Properties predicted by machine learning for possibly hypothetical materials (not calculations):

ML-r2SCAN+rVV10 run on CoZrW2S6 (P4/nmm) finished: absolute DOS spin polarization at E_F = 0 %
ML-r²SCAN run on Hf3PdAu2In3 (P-62m) finished: bulk modulus of elasticity = 134 GPa
ML-r²SCAN run on GdGaO3 (Pnma), at 300 K finished: coherences' conductivity κ_C as a percentage of total lattice thermal conductivity = 7
ML-GGA-PBEsol run on Li9Mg5Mn3VN12 (P63/m) finished: predicted E_g^SOC = 0.1 eV
ML-r²SCAN run on Pr6Zn9Sb2Pd18 (I4/mmm) finished: N(E_F) = 0.35 per eV per atom
ML-r²SCAN run on Ba2Sn (Pnma), T/K = 300 finished: κ_lat (grain size 100 nm) = 0.6 W/m-K
ML-r2SCAN shifted to the HSE06 gap + SOC run on KLiPbBr4 (I4mm) finished: static refractive index n(0) = 2.0
ML-r²SCAN run on SmFe4As12 (Im-3) finished: interband part of Im ε(ω) at a photon energy of 3 eV = 24